These calculated values have been blurred a little, so none is exact

We ran approximate DFT-HSE06 on F on O's site next to interstitial N in monoclinic HfO2 (P21/c) (remark: F_O–N_i can rearrange into a lower defect; N_i can rearrange into a lower defect) and found that its pairing energy for F_O⁺¹ + N_i⁻¹ -> (F_O-N_i)⁰ (> 0 is attractive) is 0.63 eV.